Surrogate-model predictions

estimated HSE06 gives a Va_{N}-In_{B} pair in c-boron nitride a binding energy E_b for neutral defects (positive if bound) of 3.83 eV. ML-estimated HSE06 predicts that Ag on Hf's site next to Zr on Hf's site in monoclinic HfO2 (P21/c) has a binding energy E_b for Fermi level at the host's own trapped hole's level (positive if bound) of -0.01 eV. ML-predicted HSE06 predicts that Fe on Al's site next to Sr on Al's site in α-Al2O3 (R-3c) has a binding energy E_b for neutral defects (positive if bound) of 0.94 eV. ML-HSE06 gives a Na_{Si}-Lu_{Si} pair in low quartz (silica) a binding energy E_b for E_F at the CBM (positive if bound) of -4.31 eV. surrogate HSE06 predicts that a Pt_{C}-B_{Si} pair in 4H-silicon carbide (P63mc, #186) has a binding energy E_b for neutral defects (positive if bound) of 3.34 eV. estimated r²SCAN gives Fe migration by the interstitial mechanism in ZrO2 (P21/c) (monoclinic, charge +1) a migration barrier of 2.76 eV. ML-HSE06 predicts that F on C's site next to interstitial C in C (Fd-3m) has a binding energy E_b for neutral defects (positive if bound) of 6.58 eV. ML-HSE06 gives a Li_{i}-Sn_{Si} pair in beta-silicon nitride a binding energy E_b for E_F at the CBM (positive if bound) of 0.22 eV. estimated HSE06 predicts that a N_{i}-F_{Si} pair in silicon (Si) (remark: shallow levels aren't counted) has a (+/0) charge transition level above the VBM of 0.74 eV. ML-HSE06 predicts that a P_{Ge}-O_{Ge} pair in germanium (Ge) has a binding energy E_b for E_F at the CBM (positive if bound) of 1.41 eV. ML-estimated HSE06 gives vacancy-assisted diffusion of substitutional chlorine on oxygen sites in magnesium oxide (MgO) (+3 charge state) a migration barrier of 2.14 eV. estimated HSE06 gives a F_{O}-Ca_{Sc} pair in cubic scandia a binding energy E_b for Ca_{Sc}[-] + F_{O}[-] -> (Ca_{Sc}–F_{O})[2-] (positive if bound) of -0.03 eV. ML-estimated r²SCAN gives migration of the tantalum interstitial in ordered ferroelectric HZO (+5 charge state) a migration barrier of 2.54 eV. ML-predicted HSE06 predicts that a Na_{i}-Zr_{Ga} pair in beta-gallium(III) oxide (C2/m, #12) has a binding energy E_b for E_F at midgap (positive if bound) of -0.34 eV. surrogate HSE06 predicts that vanadium in an interstitial position complexed with phosphorus incorporated on the nitrogen sublattice in gallium nitride (GaN) has a binding energy E_b for P_{N}[0] + vanadium_{i}[2+] -> (P_{N}–vanadium_{i})[2+] (positive if bound) of 0.35 eV. ML-predicted HSE06 predicts that a Va_{N}-La_{Al} pair in aluminum nitride (AlN) (remark: shallow levels aren't counted) has a (+/0) charge transition level above the VBM of 3.89 eV.